Properties predicted by machine learning for real and hypothetical materials (not simulated directly).

Calculations on a neutral S vacancy in GeBi2PbS7 [C2/m] (S-rich) with ML-r2SCAN yield an energy of formation of 0.67 eV.

With ML-r2SCAN, we obtain for a neutral O vacancy (VO) in barium lanthanum indate [#14] (O-rich growth conditions) an energy of formation of 4.44 eV.

With ML-r²SCAN+rVV10, we obtain for a neutral Ni vacancy (VNi) in BaCaNiAs2 (barium calcium nickel arsenide) [#36] (Ni-rich growth conditions) an energy of formation of 0.77 eV.

Calculations on a neutral Ga vacancy (VGa) in Mo3Ga2Ir intermetallic [#213] (Ga-rich growth conditions) with ML-r2SCAN yield an energy of formation of 1.93 eV.